{"formula": "FeTiSnO6", "sg": "P21/c", "xc": "ML-r2SCAN+U and HSE06", "static dielectric constant ε_0": 33.4}
{"formula": "Zn3Mo2O9", "sg": "P2_1/m", "xc": "ML-hybrid DFT (HSE06)", "static dielectric constant ε_0": 8.2}
{"formula": "CaMg(O2)2", "sg": "Pmma", "xc": "ML-r2SCAN and r2SCAN+rVV10", "static dielectric constant ε_0": 8.6}
{"formula": "gallium(III) fluoride", "sg": "P4/nmm", "xc": "ML-DFT (r2SCAN)", "static dielectric constant ε_0": 6.08}
{"formula": "MgAl4S7", "sg": "R-3m", "xc": "ML-DFT (r2SCAN)", "static dielectric constant ε_0": 8.9}
{"formula": "ZnGa2Te2S2", "sg": "Cm", "xc": "ML-DFT (r2SCAN)", "static dielectric constant ε_0": 10.7}
{"formula": "Zn2SiTe4", "sg": "I-42m", "xc": "ML-r2SCAN and r2SCAN+rVV10", "static dielectric constant ε_0": 10.4}
{"formula": "Ba4PdTaO8", "sg": "Cmmm", "xc": "ML-r2SCAN+D4", "static dielectric constant ε_0": 20.1}
{"formula": "Ruddlesden-Popper dicalcium manganate", "sg": "I4_1/acd", "xc": "ML-r2SCAN+U and HSE06", "static dielectric constant ε_0": 21.4}
{"formula": "LaScOTe2", "sg": "Pca2_1", "xc": "ML-DFT (r2SCAN)", "static dielectric constant ε_0": 21.1}
{"formula": "Sr2PoO", "sg": "Fd-3", "xc": "ML-DFT (r2SCAN)", "static dielectric constant ε_0": 13.0}
{"formula": "CaGe2S4", "sg": "Pnma", "xc": "ML-r2SCAN+rVV10", "static dielectric constant ε_0": 10.9}
{"formula": "Ti3B27O9N25", "sg": "P1", "xc": "ML-DFT (r2SCAN)", "static dielectric constant ε_0": 7.2}
{"formula": "SrZnS2", "sg": "P3_121", "xc": "ML-DFT (r2SCAN)", "static dielectric constant ε_0": 12.1}
{"formula": "SnLu2Se4", "sg": "Pnma", "xc": "ML-DFT (r2SCAN)", "static dielectric constant ε_0": 43.1}
{"formula": "Al5O3F9", "sg": "R-3c", "xc": "ML-DFT (r2SCAN)", "static dielectric constant ε_0": 5.82}